{"compound": "amorphous Si21Te5Se74", "method": "an ML model of a learned potential", "density ρ [g/cm^3]": 3.5}
{"compound": "tetragonal YIr2In", "space_group": "P4/mmm", "method": "ML-r²SCAN", "intrinsic resistivity at 300 K [μΩ cm]": 12}
{"compound": "trigonal MgTa2O6", "space_group": "P-31m", "system": "(10-11) face", "method": "ML-r²SCAN+rVV10", "surface formation energy [J m⁻²]": 1.1}
{"compound": "orthorhombic CaBiGaO4", "space_group": "Pnma", "method": "ML-r²SCAN, quasi-harmonic to first order", "direction-averaged linear expansion coefficient αL(300 K) computed with the r2SCAN functional [10⁻⁶/K]": 8}
{"compound": "orthorhombic BaSi2O5(100)/cubic InAs(111)B interface, fit 2", "method": "ML-r²SCAN+rVV10 with HSE06 band edges", "valence band offset ΔEv (positive if lower in InAs) [eV]": -3.6}
{"compound": "ZnAl2GeN4", "space_group": "I-42m", "method": "ML-r²SCAN, quasi-harmonic to first order", "direction-averaged linear expansion coefficient αL(300 K) computed with the r2SCAN functional [10⁻⁶/K]": 4}
{"compound": "cubic ScAs(100) on a tetragonal ZnSnP2(110) substrate", "method": "ML-r²SCAN+rVV10", "remark": "this method failed a lab check", "work of separation (WoS) [J m⁻²]": 0.8}
{"compound": "triclinic CsRb3ZrCu2S6", "space_group": "P-1", "method": "ML-r²SCAN+rVV10", "estimated VBM–CBM gap [eV]": 0.4}
{"compound": "Ba4Pd3Ge", "space_group": "Pmm2", "method": "ML-r²SCAN", "G [GPa]": 11}
{"compound": "HfTa3Al2", "space_group": "Fmm2", "method": "ML-r²SCAN, quasi-harmonic to first order", "direction-averaged linear expansion coefficient αL(300 K) computed with the r2SCAN functional [10⁻⁶/K]": 7}
{"compound": "hexagonal HfTaCAs", "space_group": "P-6m2", "system": "(0001) face", "method": "ML-r²SCAN", "WF [eV]": 5.4}
{"compound": "orthorhombic Ru2PtSc3", "space_group": "Cmmm", "method": "ML-r²SCAN", "B0 [GPa]": 162}